Neural-network predictions for materials that may not exist (not calculations):

Calculations on amorphous H64Si36 oxide with ML-r2SCAN+rVV10 (remark: a learned potential made the glass) yield a formation energy of -2.33 eV atom⁻¹.
With ML-r2SCAN+rVV10, we obtain for a-Ag$_{12}$Si$_{25}$Se$_{63}$ (remark: a learned potential made the glass) a formation energy of -0.28 eV atom⁻¹.
Calculations on amorphous 56Lu$_{2}$O$_{3}$·24Ta$_{2}$O$_{5}$·20Sc$_{2}$O$_{3}$ with ML-r2SCAN+rVV10 (remark: a learned potential made the glass) yield a formation energy of -3.60 eV atom⁻¹.
With ML-DFT-r2SCAN, we obtain for Ti$_{62}$Y$_{20}$Nb$_{18}$ metallic glass (remark: a learned potential made the glass) a formation energy of 0.21 eV atom⁻¹.
With ML-r2SCAN+rVV10, we obtain for amorphous 47.5HfO$_{2}$·42ZrO$_{2}$·10.5B$_{2}$O$_{3}$ (remark: a learned potential made the glass) a formation energy of -3.51 eV atom⁻¹.
Calculations on amorphous 80PbO·20TiO$_{2}$ with ML-r2SCAN+rVV10 (remark: a learned potential made the glass) yield a formation energy of -1.76 eV atom⁻¹.
With ML-r2SCAN+rVV10, we obtain for a-Ge$_{3}$Se$_{97}$ (remark: a learned potential made the glass) a formation energy of 0.07 eV atom⁻¹.
Calculations on amorphous Co60Si27N9H4 at 2.328 g/cm³ with ML-r2SCAN+rVV10 (remark: a learned potential made the glass) yield a formation energy of 0.01 eV atom⁻¹.
With ML-r2SCAN+rVV10, we obtain for a-Ti$_{45}$Ge$_{28}$Se$_{27}$ (remark: a learned potential made the glass) a formation energy of -0.66 eV atom⁻¹.
With ML-DFT-r2SCAN, we obtain for Mo$_{50}$Ti$_{34}$Y$_{16}$ metallic glass (remark: a learned potential made the glass) a formation energy of 0.22 eV atom⁻¹.
Calculations on a-Sc$_{0.43}$Al$_{0.29}$Hf$_{0.28}$O$_{1.406}$N$_{0.156}$ with ML-r2SCAN+rVV10 (remark: a learned potential made the glass) yield a formation energy of -3.40 eV atom⁻¹.
Calculations on amorphous 88.7HfO$_{2}$·8.2BaO·3.1Bi$_{2}$O$_{3}$ with ML-r2SCAN+rVV10 (remark: a learned potential made the glass) yield a formation energy of -3.60 eV atom⁻¹.